Estimates for ideal, clean interfaces

Calculations on a NbAs2(20-1) (C2/m)/OsSi(110) (P2_13) stack with estimated r2SCAN+rVV10 (remark: this method failed a lab check: work of separation) yield a work of interfacial separation of 2.5 J/m^2.

With estimated r2SCAN+rVV10, we obtain for a Pd7Se4(010) (P2_12_12)/HfH2(101) (I4/mmm) stack a work of interfacial separation of 2.6 J/m^2.

Calculations on a Nb(111) (Im-3m)/Ir2P(111) (Fm-3m) stack with estimated r2SCAN+rVV10 yield a work of interfacial separation of 6.1 J/m^2.

With estimated r2SCAN+rVV10, we obtain for an InS(010) (Pnnm)/RbErO2(10-14) (R-3m) stack a work of interfacial separation of 0.7 J/m^2.

With estimated r2SCAN+rVV10, we obtain for a MoN(10-10) (P6_3mc)/In(101) (I4/mmm) stack a work of interfacial separation of 1.5 J/m^2.

With estimated r2SCAN+rVV10, we obtain for a GdSb(100) (Fm-3m)/CuS(0001) (P6_3/mmc) stack a work of interfacial separation of 1.7 J/m^2.

Calculations on a Cs2S(100) (Pnma)/MoO3(100) (Pnma) stack with estimated r2SCAN+rVV10 yield a work of interfacial separation of 0.7 J/m^2.

With estimated r2SCAN+rVV10, we obtain for a Pb(111) (Fm-3m)/Fe3Al2Si4(001) (Cmcm) stack a work of interfacial separation of 2.1 J/m^2.

Calculations on a W(110) (Im-3m)/Ti2Se(110) (Pnnm) stack with estimated r2SCAN+rVV10 yield a work of interfacial separation of 3.8 J/m^2.

Calculations on a PtSi(011) (Pnma)/HfSi2(010) (Cmcm) stack with estimated r2SCAN+rVV10 yield a work of interfacial separation of 3.1 J/m^2.

Calculations on a Pa(110) (I4/mmm)/WSi2(001) (I4/mmm) stack with estimated r2SCAN+rVV10 yield a work of interfacial separation of 3.8 J/m^2.

With estimated r2SCAN+rVV10, we obtain for a LaScO3(001) (Pnma)/NdS2(100) (P2_1/c) stack a work of interfacial separation of 1.2 J/m^2.

With estimated r2SCAN+rVV10, we obtain for a Ga(100) (Cmce)/GeS(100) (Pnma) stack (remark: this method failed a lab check: work of separation) a work of interfacial separation of 0.6 J/m^2.

Calculations on an AuSn(10-10) (P6_3/mmc)/Ta5B6(010) (Cmmm) stack with estimated r2SCAN+rVV10 yield a work of interfacial separation of 2.1 J/m^2.

Calculations on Pm-3m ThTe(110) on Ibam V6Si5(011) with estimated r2SCAN+rVV10 yield a work of interfacial separation of 2.2 J/m^2.

With estimated r2SCAN+rVV10, we obtain for LiGaO2(100) (β-NaFeO2 structure) covered by Ce(111) (remark: this method failed a lab check: a work of adhesion's change between two substrates) a work of separation (WoS) of 2.4 J/m^2.

Calculations on an AuSn4(001) (Ccce)/GeTe(11-20) (R3m) stack with estimated r2SCAN+rVV10 (remark: this method failed a lab check: work of separation) yield a work of interfacial separation of 0.7 J/m^2.

With estimated r2SCAN+rVV10, we obtain for a Ti9Se2(010) (Pbam)/TiSi(001) (Pnma) stack a work of interfacial separation of 3.3 J/m^2.

Calculations on a CrB(010) (Cmcm)/MgF2(100) (P4_2/mnm) stack with estimated r2SCAN+rVV10 (remark: this method failed a lab check: work of separation) yield a work of interfacial separation of 0.7 J/m^2.

Calculations on a Pt(100) (Fm-3m)/LiBr(100) (Fm-3m) stack with estimated r2SCAN+rVV10 (remark: this method failed a lab check: work of separation) yield a work of interfacial separation of 0.7 J/m^2.

Calculations on a Zr3O(10-11) (R-3c)/CoGe(100) (C2/m) stack with estimated r2SCAN+rVV10 yield a work of interfacial separation of 3.7 J/m^2.

Calculations on a Ba2Nb5O9(001) (P4/mmm)/YSi2(10-11) (P6/mmm) stack with estimated r2SCAN+rVV10 yield a work of interfacial separation of 0.9 J/m^2.

Calculations on an Al5C3N(0001) (P6_3/mmc)/ZnO(11-20) (P6_3mc) stack with estimated r2SCAN+rVV10 yield a work of interfacial separation of 1.6 J/m^2.

With estimated r2SCAN+rVV10, we obtain for an Au(110) (Fm-3m)/Zr5Al3C(10-10) (P6_3/mcm) stack a work of interfacial separation of 3.7 J/m^2.